1. VSb2 on GaN(000-1): ML-r2SCAN with HSE06 band edges (remark: this method failed a lab check) n-SBH 0.80 eV
2. TiOs on Ge(111): ML-r2SCAN with HSE06 band edges (remark: this method failed a lab check) n-SBH 0.46 eV
3. ScNi2 on AlP(001): ML-r2SCAN with HSE06 band edges (remark: this method failed a lab check) n-SBH 0.45 eV
4. Ta2Ni/AlGaN2 (10-10) metal-semiconductor junction: ML-r2SCAN with HSE06 band edges (remark: this method failed a lab check) n-SBH 1.54 eV
5. Pd on c-BN(001): ML-r2SCAN with HSE06 band edges (remark: this method failed a lab check) n-SBH 3.58 eV
6. TiCu2Al/CdTe (001) metal-semiconductor junction: ML-r2SCAN with HSE06 band edges (remark: this method failed a lab check) n-SBH 0.33 eV
7. TiRe/SiGe (110) metal-semiconductor junction: ML-r2SCAN with HSE06 band edges (remark: this method failed a lab check) n-SBH 0.55 eV
8. NiAl/Ge (110) metal-semiconductor junction: ML-r2SCAN with HSE06 band edges (remark: this method failed a lab check) n-SBH 0.48 eV
9. TiIr/InAs (110) metal-semiconductor junction: ML-r2SCAN with HSE06 band edges (remark: this method failed a lab check) n-SBH -0.51 eV
10. ScNiSi/ZnO (10-10) metal-semiconductor junction: ML-r2SCAN with HSE06 band edges (remark: this method failed a lab check) n-SBH -0.21 eV
11. Y5Ge3/CdS (10-10) metal-semiconductor junction: ML-r2SCAN with HSE06 band edges (remark: this method failed a lab check) n-SBH -0.15 eV
12. PtSn2/ZnO (0001) metal-semiconductor junction: ML-r2SCAN with HSE06 band edges (remark: this method failed a lab check) n-SBH -0.24 eV
13. CuAl/Si (111) metal-semiconductor junction: ML-r2SCAN with HSE06 band edges (remark: this method failed a lab check) n-SBH 0.59 eV
14. LaRh2/AlN (10-10) metal-semiconductor junction: ML-r2SCAN with HSE06 band edges (remark: this method failed a lab check) n-SBH 3.11 eV
15. Sn4As3/InAs (001) metal-semiconductor junction: ML-r2SCAN with HSE06 band edges (remark: this method failed a lab check) n-SBH -0.41 eV
16. Hf5Si3/diamond (001) metal-semiconductor junction: ML-r2SCAN with HSE06 band edges (remark: this method failed a lab check) n-SBH 3.96 eV
17. Ni2Si/ZnO (0001) metal-semiconductor junction: ML-r2SCAN with HSE06 band edges (remark: this method failed a lab check) n-SBH -0.69 eV
18. Ta2Co/H-terminated diamond (110) metal-semiconductor junction: ML-r2SCAN with HSE06 band edges (remark: this method failed a lab check) n-SBH 4.71 eV
19. Pt3Ga/AlN (10-10) metal-semiconductor junction: ML-r2SCAN with HSE06 band edges (remark: this method failed a lab check) n-SBH 3.15 eV
20. V3Sb/Ge (111) metal-semiconductor junction: ML-r2SCAN with HSE06 band edges (remark: this method failed a lab check) n-SBH 0.56 eV
21. Au2Pb/Si (001) metal-semiconductor junction: ML-r2SCAN with HSE06 band edges (remark: this method failed a lab check) n-SBH 0.66 eV
22. VPd2/Si (001) metal-semiconductor junction, with S segregated at the interface: ML-r2SCAN with HSE06 band edges (remark: this method failed a lab check) n-SBH 0.54 eV
23. Ag3In/Si (110) metal-semiconductor junction, with Se segregated at the interface: ML-r2SCAN with HSE06 band edges (remark: this method failed a lab check) n-SBH 0.51 eV
24. Sc2Pt/Si (111) metal-semiconductor junction, with Sb segregated at the interface: ML-r2SCAN with HSE06 band edges (remark: this method failed a lab check) n-SBH 0.23 eV
25. NiSb2/3C-SiC (110) metal-semiconductor junction: ML-r2SCAN with HSE06 band edges (remark: this method failed a lab check) n-SBH 0.65 eV
26. TaC on BP(001): ML-r2SCAN with HSE06 band edges (remark: this method failed a lab check) n-SBH 1.02 eV
27. Ag/GaN (000-1) metal-semiconductor junction: ML-r2SCAN with HSE06 band edges (remark: this method failed a lab check) n-SBH 2.51 eV
28. Zr3In/Si (111) metal-semiconductor junction, with In segregated at the interface: ML-r2SCAN with HSE06 band edges (remark: this method failed a lab check) n-SBH 0.34 eV
29. Ca2N/SiGe (001) metal-semiconductor junction: ML-r2SCAN with HSE06 band edges (remark: this method failed a lab check) n-SBH 0.58 eV
30. NiGe/diamond (001) metal-semiconductor junction: ML-r2SCAN with HSE06 band edges (remark: this method failed a lab check) n-SBH 4.57 eV
31. ZrGa/AlGaN2 (10-10) metal-semiconductor junction: ML-r2SCAN with HSE06 band edges (remark: this method failed a lab check) n-SBH 1.69 eV
32. W2B/Si (111) metal-semiconductor junction, with Se segregated at the interface: ML-r2SCAN with HSE06 band edges (remark: this method failed a lab check) n-SBH 0.37 eV